{"formula": "amorphous SiO2-MgO-TiO2 (molar ratio 78:16:6)", "xc": "ML-r²SCAN", "remark": "a learned potential made the glass", "ΔEf [eV per atom]": -2.92}
{"formula": "a-ScSiON (23.7 at.% Sc, 16.5 at.% Si, 42.5 at.% O and 17.3 at.% N)", "xc": "ML-r²SCAN", "remark": "a learned potential made the glass", "ΔEf [eV per atom]": -2.76}
{"formula": "amorphous Sb27Si8Se65", "xc": "ML-r²SCAN+D3", "remark": "a learned potential made the glass", "ΔEf [eV per atom]": -0.23}
{"formula": "a-SiLaTaON (13.6 at.% Si, 10.9 at.% La, 9.6 at.% Ta, 62.6 at.% O and 3.3 at.% N)", "xc": "ML-r²SCAN", "remark": "a learned potential made the glass", "ΔEf [eV per atom]": -3.11}
{"formula": "a-SiSrTiON (23.1 at.% Si, 15.3 at.% Sr, 2.9 at.% Ti, 41.7 at.% O and 17 at.% N)", "xc": "ML-r²SCAN", "remark": "a learned potential made the glass", "ΔEf [eV per atom]": -2.55}
{"formula": "a-Se-Ge-Te-Ga (23 at.% Ge, 13 at.% Te and 7 at.% Ga, balance Se)", "xc": "ML-r²SCAN+D3", "remark": "a learned potential made the glass", "ΔEf [eV per atom]": -0.19}
{"formula": "amorphous Al61Y22Ta17 oxide", "xc": "ML-r²SCAN", "remark": "a learned potential made the glass", "ΔEf [eV per atom]": -3.24}
{"formula": "amorphous Si65Al30Mg5 oxide", "xc": "ML-r²SCAN", "remark": "a learned potential made the glass", "ΔEf [eV per atom]": -2.96}
{"formula": "a-Se-As-Sb (30 at.% As and 8 at.% Sb, balance Se)", "xc": "ML-r²SCAN+D3", "remark": "a learned potential made the glass", "ΔEf [eV per atom]": -0.04}
{"formula": "amorphous aluminum germanium strontium oxide (Ge/(Al+Ge+Sr) = 0.32, Sr/(Al+Ge+Sr) = 0.2)", "xc": "ML-r²SCAN", "remark": "a learned potential made the glass", "ΔEf [eV per atom]": -2.83}
{"formula": "amorphous silicon tantalum aluminum oxide (Ta/(Si+Ta+Al) = 0.22, Al/(Si+Ta+Al) = 0.15)", "xc": "ML-r²SCAN", "remark": "a learned potential made the glass", "ΔEf [eV per atom]": -2.94}
{"formula": "a-Te-Si-As (21 at.% Si and 18 at.% As, balance Te)", "xc": "ML-r²SCAN+D3", "remark": "a learned potential made the glass", "ΔEf [eV per atom]": 0.06}
{"formula": "a-Se-As-Sb (9 at.% As and 6 at.% Sb, balance Se)", "xc": "ML-r²SCAN+D3", "remark": "a learned potential made the glass", "ΔEf [eV per atom]": 0.05}
{"formula": "amorphous silicon scandium tantalum oxide (Si0.82Sc0.13Ta0.05O1.96)", "xc": "ML-r²SCAN", "remark": "a learned potential made the glass", "ΔEf [eV per atom]": -3.00}
{"formula": "a-AlSiScLaON (16.7 at.% Al, 12.8 at.% Si, 6.2 at.% Sc, 3.1 at.% La, 54.5 at.% O and 6.7 at.% N)", "xc": "ML-r²SCAN", "remark": "a learned potential made the glass", "ΔEf [eV per atom]": -2.98}
{"formula": "a-S-Ge-Sb-Te (32 at.% Ge, 23 at.% Sb and 7 at.% Te, balance S)", "xc": "ML-r²SCAN+D3", "remark": "a learned potential made the glass", "ΔEf [eV per atom]": -0.09}
{"formula": "amorphous Si86Sc9Y5 oxide", "xc": "ML-r²SCAN", "remark": "a learned potential made the glass", "ΔEf [eV per atom]": -3.01}
{"formula": "amorphous Al44Sr37Sb19 oxide", "xc": "ML-r²SCAN", "remark": "a learned potential made the glass", "ΔEf [eV per atom]": -2.92}
{"formula": "a-SiLaAlON (16.8 at.% Si, 13.7 at.% La, 8.6 at.% Al, 48 at.% O and 12.8 at.% N)", "xc": "ML-r²SCAN", "remark": "a learned potential made the glass", "ΔEf [eV per atom]": -2.85}
{"formula": "amorphous Al55Y23Si13Sc9 oxide", "xc": "ML-r²SCAN", "remark": "a learned potential made the glass", "ΔEf [eV per atom]": -3.32}
{"formula": "a-TaSiAlON (18.6 at.% Ta, 13 at.% Si, 3.5 at.% Al, 38.9 at.% O and 25.9 at.% N)", "xc": "ML-r²SCAN", "remark": "a learned potential made the glass", "ΔEf [eV per atom]": -2.09}
{"formula": "amorphous Sb80Al20 oxynitride with 30% N", "xc": "ML-r²SCAN", "remark": "a learned potential made the glass", "ΔEf [eV per atom]": -1.44}
{"formula": "amorphous Ge33As9Se58", "xc": "ML-r²SCAN+D3", "remark": "a learned potential made the glass", "ΔEf [eV per atom]": -0.14}
{"formula": "a-GaYTiON (24 at.% Ga, 15.6 at.% Y, 2.5 at.% Ti, 44.5 at.% O and 13.3 at.% N)", "xc": "ML-r²SCAN", "remark": "a learned potential made the glass", "ΔEf [eV per atom]": -2.42}
{"formula": "a-Se-Si-S-Sb-Ge (17 at.% Si, 14 at.% S, 11 at.% Sb and 8 at.% Ge, balance Se)", "xc": "ML-r²SCAN+D3", "remark": "a learned potential made the glass", "ΔEf [eV per atom]": -0.34}
{"formula": "amorphous As55Y36La9 oxynitride with 11% N", "xc": "ML-r²SCAN", "remark": "a learned potential made the glass", "ΔEf [eV per atom]": -2.60}
{"formula": "amorphous germanium aluminum magnesium oxide (Ge0.84Al0.1Mg0.06O1.89)", "xc": "ML-r²SCAN", "remark": "a learned potential made the glass", "ΔEf [eV per atom]": -2.23}
{"formula": "amorphous magnesium yttrium silicon oxide (Y/(Mg+Y+Si) = 0.21, Si/(Mg+Y+Si) = 0.07)", "xc": "ML-r²SCAN", "remark": "a learned potential made the glass", "ΔEf [eV per atom]": -3.01}
{"formula": "a-Se-As-Ge-Te (22 at.% As, 15 at.% Ge and 7 at.% Te, balance Se)", "xc": "ML-r²SCAN+D3", "remark": "a learned potential made the glass", "ΔEf [eV per atom]": -0.08}
{"formula": "a-AlScSiON (15.8 at.% Al, 13.4 at.% Sc, 11.3 at.% Si, 45.8 at.% O and 13.7 at.% N)", "xc": "ML-r²SCAN", "remark": "a learned potential made the glass", "ΔEf [eV per atom]": -2.78}
{"formula": "a-S-Ge-Ga (20 at.% Ge and 14 at.% Ga, balance S)", "xc": "ML-r²SCAN+D3", "remark": "a learned potential made the glass", "ΔEf [eV per atom]": -0.38}
{"formula": "a-MgSiON (29.2 at.% Mg, 17.1 at.% Si, 34.4 at.% O and 19.3 at.% N)", "xc": "ML-r²SCAN", "remark": "a learned potential made the glass", "ΔEf [eV per atom]": -2.20}